Sn0.125Si0.875/GaAs0.125P0.625Sb0.25 (substrate: Si0.625Ge0.375(001)) | ML-HSE06 + spin-orbit coupling (remark: this method failed a lab check) | conduction band lineup (GaAs0.125P0.625Sb0.25 measured from Si0.875Sn0.125): 0.49 eV
In0.9375Al0.0625As0.5P0.5/In0.6875Al0.3125As0.375P0.625 (substrate: InP(001)) | ML-HSE06 + spin-orbit coupling (remark: this method failed a lab check) | conduction band lineup (In0.6875Al0.3125As0.375P0.625 measured from In0.9375Al0.0625As0.5P0.5): 0.39 eV